Estimates for ideal, clean interfaces

| Formula | Functional | Work of separation W_sep [J m⁻²] |
|---|---|---|
| Ta (100)/LaRh2 (100) interface | ML-predicted r²SCAN+rVV10 | 4.11 |
| TaSi2 (10-10)/CuS (0001) interface | ML-predicted r²SCAN+rVV10 | 2.51 |